Estimated by a model fitted to DFT

P63/mmc NiAs(10-10) on Pbcn V2C(110) was studied in ML-r2SCAN+rVV10, where its work of separation equals 4.77 J/m².
trigonal thulium oxysulfide (0001) on a rhombohedral alumina (0001) substrate was studied in ML-r2SCAN+rVV10, where its work of separation equals 1.33 J/m².